ML-revTPSS gives MnAl3 (No. 194) an E(lowest non-FM order) − E(FM) of 1 meV per magnetic atom.
ML-r2SCAN meta-GGA gives W3Ge2 (No. 127) an imaginary part of the interband dielectric function at 0.5 eV of 81.